Output of a DFT surrogate for known or invented materials:

According to ML-r2SCAN meta-GGA, MnY4CaS8 (No. 160) (at a temperature of 300 K) has a median free path (heat carriers) of 47 nm.

At the ML-r2SCAN+rVV10 level, HgGa$_{2}$S$_{4}$ (I4/m) shows a distance to the next valence band of 0.010 eV.

At the ML-r2SCAN meta-GGA level, Zr2CdIn (P4/mmm) shows a states at Fermi level of 0.69 per eV per atom.

According to ML-r2SCAN meta-GGA, ZrNi$_{12}$Ge$_{3}$ (P4/mmm) has a reflectance (450 nm) of 54.2 %.

According to ML-r2SCAN meta-GGA, Hf3MgZn2N6 (P4bm) (at 300 K) has a frequency below which heat is carried (50%) of 54.0 cm-1.

At the ML-r2SCAN meta-GGA level, Ir2MgSn (Cmcm) shows a mean interband ε2 from 800 to 2500 nm of 26.7.

According to ML-r2SCAN meta-GGA, Mg$_{2}$ZrTiRuO$_{7}$ (Imm2) has a magnetisation of 0.003 T.

At the ML-r2SCAN+rVV10 level, In$_{5}$As$_{4}$P (P6$_{3}$/mmc) shows a cohesive energy of 3.09 eV/atom.